Surrogate-model predictions

We ran ML-r²SCAN+rVV10 on Pbca HfO2(001) on P4/mmm K2PtCl4(001) and found that its work of separation is 0.28 J/m².
We ran ML-r²SCAN+rVV10 on P42/mnm Bi2MgO6(110) on Pm-3m KMgF3(110) and found that its work of separation is 1.06 J/m².
We ran ML-r²SCAN+rVV10 on Fd-3m TiW (111) [bcc (111)] on top of C2/c CaGa4O7 (20-1) (remark: this method failed a lab check: work of separation) and found that its work of separation is 3.77 J/m².
We ran ML-r²SCAN+rVV10 on Fm-3m gold (100) on top of Pm-3m YZn (110) and found that its work of separation is 3.33 J/m².
When Pmmn Ag3Sn (100) on top of P6_3/mmc Mo2GaC (0001) is calculated with ML-r²SCAN+rVV10, the work of separation is 3.6 J/m².
We ran ML-r²SCAN+rVV10 on P4_2/mnm tantalum dioxide (100) on top of Fm-3m lithium fluoride (100) (remark: this method failed a lab check: work of separation) and found that its work of separation is 0.27 J/m².
We ran ML-r²SCAN+rVV10 on Pnma ScAlO3(001) on P213 FeSi(100) and found that its work of separation is 1.74 J/m².
When I4/mmm titanium hydride (101) on top of Cmcm LaRh (111) is calculated with ML-r²SCAN+rVV10, the work of separation is 1.78 J/m².